Output of a DFT surrogate (not simulated directly).

When tetragonal KCo$_{8}$Al$_{6}$Sb$_{2}$ (P4/mmm) is calculated with ML-DFT (r2SCAN), the lowest energy among non-FM spin configurations, referenced to FM is -6 meV per magnetic atom.
We ran ML-r2SCAN+U on Sr24Mn5AlO36 (P-3) and found that its lowest energy among non-FM spin configurations, referenced to FM is -1 meV per magnetic atom.
We ran ML-DFT (r2SCAN) on hexagonal UNiAl (P-62m) and found that its lowest energy among non-FM spin configurations, referenced to FM is -19 meV per magnetic atom.
We ran ML-DFT (r2SCAN) on cubic Mo$_{6}$Fe$_{23}$ (Fm-3m) and found that its lowest energy among non-FM spin configurations, referenced to FM is 52 meV per magnetic atom.
When Hf2CoAl3 (P63/mmc) is calculated with ML-DFT (r2SCAN), the lowest energy among non-FM spin configurations, referenced to FM is 5 meV per magnetic atom.
When monoclinic Eu$_{2}$Br$_{5}$ (P2$_{1}$/m) is calculated with ML-r2SCAN+rVV10, the lowest energy among non-FM spin configurations, referenced to FM is 3 meV per magnetic atom.
When Na2NiSnO4 (I-4m2) is calculated with ML-DFT (r2SCAN), the lowest energy among non-FM spin configurations, referenced to FM is -47 meV per magnetic atom.
We ran ML-r2SCAN+U on monoclinic Mn$_{3}$CoRhO$_{6}$ (C2/c) and found that its lowest energy among non-FM spin configurations, referenced to FM is -52 meV per magnetic atom.